Estimated by a model fitted to DFT

Formula & Functional & Remark & Result \\
\hline
Pr$_{2}$O$_{2}$Te(101) on KH(100) & estimated r2SCAN+rVV10 & - & separation work 0.56 J/m² \\
Cmce Ga(111) on Fm-3m TiC(100) & estimated r2SCAN+rVV10 & - & separation work 2.03 J/m² \\
TiO$_{2}$(101) [I4$_{1}$/amd] on HfS$_{2}$(0001) & estimated r2SCAN+rVV10 & - & separation work 0.27 J/m² \\
NiB(010) on CuRhO$_{2}$(01$\bar{1}$2) & estimated r2SCAN+rVV10 & this method failed a lab check: work of separation & separation work 2.48 J/m² \\
P63/mcm Sc5Si3(10-10) on Fm-3m NaCl(100) & estimated r2SCAN+rVV10 & this method failed a lab check: work of separation & separation work 0.57 J/m² \\
hexagonal La(0001) on ErAuSn(110) & estimated r2SCAN+rVV10 & this method failed a lab check: work of separation & separation work 2.37 J/m² \\
YSi(111) (CrB structure)–Sc(0001) interface & estimated r2SCAN+rVV10 & this method has passed no lab check, and failed one on pairs that react & ideal work of separation (W$_{sep}$) 2.45 J/m² \\
TbAs(100) on Pd$_{4}$Se(001) & estimated r2SCAN+rVV10 & - & separation work 2.43 J/m² \\
TaP(101) on Pb(100) & estimated r2SCAN+rVV10 & - & separation work 1.65 J/m² \\
Pt(110) on CuInO$_{2}$(11$\bar{2}$0) & estimated r2SCAN+rVV10 & this method failed a lab check: work of separation & separation work 2.22 J/m² \\
NiGe(210) (MnP structure)–Sr(001) interface & estimated r2SCAN+rVV10 & this method has passed no lab check, and failed one on pairs that react & ideal work of separation (W$_{sep}$) 2.05 J/m² \\
ZrTe$_{2}$(0001) on Fe$_{3}$Al(100) & estimated r2SCAN+rVV10 & - & separation work 1.4 J/m² \\
Fm-3m Ag(100) on F-43m ZnTe(110) & estimated r2SCAN+rVV10 & this method failed a lab check: work of separation & separation work 0.83 J/m² \\
Au(100) on TiSi(001) & estimated r2SCAN+rVV10 & - & separation work 2.69 J/m² \\
Pd(111) on NbGe$_{2}$(10$\bar{1}$0) & estimated r2SCAN+rVV10 & - & separation work 3.75 J/m² \\
AgTaF$_{6}$(001) on PbSe(100) & estimated r2SCAN+rVV10 & - & separation work 0.62 J/m² \\
Fd-3m ZrW2(110) on Fm-3m KCl(110) & estimated r2SCAN+rVV10 & this method failed a lab check: work of separation & separation work 0.76 J/m² \\
RuO$_{2}$(101) (rutile structure)–Sr(111) interface & estimated r2SCAN+rVV10 & this method has passed no lab check, and failed one on pairs that react & ideal work of separation (W$_{sep}$) 2.8 J/m² \\
Li(110) on Nb$_{3}$Au(100) & estimated r2SCAN+rVV10 & - & separation work 2.14 J/m² \\
Pd(111) on Nb$_{2}$AlC(0001) & estimated r2SCAN+rVV10 & - & separation work 5.53 J/m² \\
KTaO$_{3}$(100) on AlInAs$_{2}$(001) [zincblende (100)] & estimated r2SCAN+rVV10 & - & separation work 0.77 J/m² \\
HfC(110) (rock salt structure)–Tl(0001) interface & estimated r2SCAN+rVV10 & this method has passed no lab check, and failed one on pairs that react & ideal work of separation (W$_{sep}$) 1.97 J/m² \\
NaF(100) on ferroelectric orthorhombic HfO$_{2}$(110) & estimated r2SCAN+rVV10 & - & separation work 1.07 J/m² \\
P-3m1 TiTe2(0001) on P42/mnm SnO2(110) & estimated r2SCAN+rVV10 & this method failed a lab check: work of separation & separation work 0.39 J/m² \\
TaN(11$\bar{2}$0) (ε-TaN structure)–Ga(010) interface & estimated r2SCAN+rVV10 & this method has passed no lab check, and failed one on pairs that react & ideal work of separation (W$_{sep}$) 1.44 J/m² \\
Ti$_{3}$AlC(100) on SrTl(111) & estimated r2SCAN+rVV10 & - & separation work 1.75 J/m² \\
FePd(001) on Mo$_{2}$N(101) & estimated r2SCAN+rVV10 & - & separation work 4.94 J/m² \\
NbSi$_{2}$(10$\bar{1}$0) on Pd$_{3}$B(001) & estimated r2SCAN+rVV10 & - & separation work 3.27 J/m² \\
NdSF(001) on SiO$_{2}$(001) [P4$_{1}$2$_{1}$2] & estimated r2SCAN+rVV10 & - & separation work 1.29 J/m² \\
Ni$_{3}$N(0001) on PtSn(10$\bar{1}$1) & estimated r2SCAN+rVV10 & - & separation work 3.22 J/m² \\
Pd$_{2}$Si(10$\bar{1}$0) on HfS$_{2}$(0001) & estimated r2SCAN+rVV10 & this method failed a lab check: work of separation & separation work 0.83 J/m² \\
SnO$_{2}$(100) on AuI(001) & estimated r2SCAN+rVV10 & - & separation work 0.26 J/m² \\